However they are worded, all statements below give machine-learned estimates of the named method's results, not calculations or measurements. Some random noise has been added.

ML-estimated HSE06 | interstitial N with Y on the Si sublattice as its nearest neighbour in SiGe | pair binding energy (energy of the isolated neutral defects minus that of the neutral pair) | 2.03 eV
ML-estimated HSE06 puts the pair stabilization energy (energy saved by combining two neutral defects into a neutral complex) for Si (Fd-3m) containing Be substituting for Si and the Sc_i defect as nearest neighbours at 2.3 eV.
We consider the vacancy-dopant cluster TeBiV in silicon, for which the ML-estimated HSE06 total association energy (energy released when the vacancy and all dopants come together, all species neutral) is about 4.6 eV.
[ML-estimated HSE06] The binding energy (neutral pair relative to its separate neutral parts, positive if bound) for the nearest-neighbour pair of an extra S atom between lattice sites and Te on the Si sublattice in silicon is 1.1 eV.
Note that the ML-estimated HSE06 stepwise interstitial binding energy for an interstitial Cr atom held at the P2V complex in Si (remark: all defects neutral) is 3.0 eV.
Question: For the W-on-Ge substitution and P substituting for Si in adjacent positions in the SiGe lattice (remark: all defects neutral), what is the pair binding energy in ML-estimated HSE06? Answer: 2.0 eV.
